Predictions of a model fitted to DFT for known or invented materials (not first-principles results).

Formula; Space group; Method; Result
tetragonal AgInSe2 (101) with a trigonal Pd3P2S8 (0001) overlayer; -; ML-r²SCAN+rVV10 with HSE06 band edges; VBO (film relative to the substrate) -1.31 eV
P3BrCl14; I4/m; ML-r²SCAN+rVV10; shear modulus 5.0 GPa